Neural-network predictions (not calculations).

compound, space group, system, functional, remark, result
Ru(0001)/Sn-terminated 211 MAX-structured Ti2SnC(0001), -, -, ML-r²SCAN+rVV10, this method failed a lab check, work of separation 3.60 J/m²
LiZnBr6, R-3, (11-23) facet, ML-r²SCAN+U+rVV10, -, surface energy 0.18 J/m²
Hf2MnZn6, P-3m1, -, ML-DFT (r2SCAN), -, shear modulus 43.1 GPa
calcium magnesium silicide, Pnma, "(100) facet, from the bulk band edges", ML-DFT (r2SCAN), -, ionization energy 1.93 eV
GdCrSO6, P-31c, "(10-12) facet, from the bulk band edges", ML-r²SCAN+U, -, ionization energy 6.70 eV
K2CuAs, Cmcm, Cu-site Nb, "an ML model of the study of a defect (r²SCAN, against HSE06's band edges)", further charges may be stable, "defect's formation energy in mid-gap, under the growth that favours it 3.18 eV"
Na4ScGa3(SO4)8, C2/m, -, ML-r²SCANh, -, predicted band gap 6.18 eV
SnGe3O7, P42/mmc, "Cl on O's site, in the growth that favours it most", ML-r²SCAN with HSE06 band edges, further charges may be stable, formation energy with Fermi level in mid gap 2.23 eV
YZn12/O-terminated diamond(111) interface, -, -, ML-DFT (r2SCAN), -, interface energy -3.78 J/m²
monolayer BiOCl on Au(100), -, -, ML-r²SCAN+rVV10 with HSE06 band edges, this method failed a lab check, electron barrier 0.00 eV
rhombohedral Sb2Te3(0001) grown on cubic ZnGa2O4(100), -, -, ML-r²SCAN+rVV10 with HSE06 band edges, -, valence offset (film less substrate) 3.64 eV
Ba2HfO4, I4/mmm, O-site N, ML-hybrid DFT (HSE06), further charges may be stable, transition level above valence band (+1/0) 1.36 eV